| compound | space group | system | theory | result |
|---|---|---|---|---|
| TiSi2N4 | I-42d | - | ML-r2SCAN | zero point energy 103 meV/atom |
| Sr2VO3(PO4) | Cm | - | ML-r2SCAN | strongest infrared line 952 cm-1 |
| Ga4Au3LaO12 | Im-3 | T = 300 K | ML-r2SCAN | lattice thermal conductivity in 100 nm grains 6.9 W/(m K) |
| Be3Ni2Si | P-3m1 | - | ML-r2SCAN | estimated band gap with spin-orbit coupling 0.01 eV |
| Tc7Rh3Ti | R-3c | - | ML-r2SCAN | colour CIELAB (L*) 85.9 |
| NbSb2(10-1) with a Nb(110) overlayer | - | - | ML-r²SCAN+rVV10 | contact potential -0.13 eV |
| Fd-3m C(110) on R-3m CaCN2(11-20) | - | - | ML-r²SCAN+rVV10 with HSE06 band edges | conduction offset (film less substrate) 1.27 eV |
| GaCe15Te2Se8O4 | P-1 | - | ML-r2SCAN | reflectance (550 nm) 31.4 % |